# A fitted model's guesses for real and hypothetical materials (not calculations)

[ML-DFT (r2SCAN)] Ba21Sr3Si8O40 (space group P4/ncc), at 300 K: κ_L (isotopically pure) = 0.88 W/m-K
[ML-r2SCAN+rVV10] K₂BeGa₂SnTe₆ (space group C2/c), temperature: 300 K: κ_L (isotopically pure) = 0.51 W/m-K